A fitted model's guesses for known or invented materials (not simulated directly):

* osmium rhodium selenide OsRhSe [P2_1/c], neutral vacant osmium site, Os-rich: ML-r²SCAN defect formation energy 0.73 eV
* Ba2CuAs7S10 [P63/mmc], neutral Cu vacancy, Cu-rich: ML-r²SCAN+rVV10 defect formation energy 1.04 eV